Estimates for ideal, clean interfaces

We ran estimated r2SCAN+rVV10 on BaNbO3(100) covered by Ti2InN(0001) and found that its work of separation is 2.72 J/m².
We ran estimated r2SCAN+rVV10 on CdP2(100) covered by WP2(010) (remark: this method failed a lab check: work of separation) and found that its work of separation is 1.04 J/m².
When Rb2PtS2(001) covered by Cu2SnTe3(121) is calculated with estimated r2SCAN+rVV10 (remark: this method failed a lab check: work of separation), the work of separation is 0.53 J/m².
We ran estimated r2SCAN+rVV10 on P6422 TaSi2(10-11) on Im-3m W(110) and found that its work of separation is 4.51 J/m².
We ran estimated r2SCAN+rVV10 on P41212 Ti5Si4(101) on I41/amd MoB(001) and found that its work of separation is 4.23 J/m².
When the baddeleyite-type HfO2(111)/Ni(001) interface is calculated with estimated r2SCAN+rVV10 (remark: this method failed a lab check: a work of adhesion's change between two substrates), the work of separation is 1.66 J/m².
We ran estimated r2SCAN+rVV10 on NiSi(011) covered by Fe(100) and found that its work of separation is 3.63 J/m².
When HfMo2(100) covered by Pr(0001) is calculated with estimated r2SCAN+rVV10, the work of separation is 3.08 J/m².